- Zr3OsO [Cmcm]: ML-r2SCAN meta-GGA heat of formation -1.43 eV per atom
- KAgS [Pnma]: ML-r2SCAN meta-GGA heat of formation -0.80 eV per atom
- ThUPt2Au2N4 [I4/mmm]: ML-r2SCAN meta-GGA heat of formation -0.80 eV per atom
- Ba2LaSi2O2N2F5 [I-4]: ML-r²SCAN+rVV10 heat of formation -3.26 eV per atom
- PtSi64 [P-43m]: ML-r2SCAN meta-GGA heat of formation 0.04 eV per atom
- RbZnScSe3 [Cmcm]: ML-r²SCAN+rVV10 heat of formation -1.54 eV per atom
- HoAsB [P-3m1]: ML-r2SCAN meta-GGA heat of formation -0.92 eV per atom
- Ca3Mg2BeGe2O10 [I4/mmm]: ML-r2SCAN meta-GGA heat of formation -2.72 eV per atom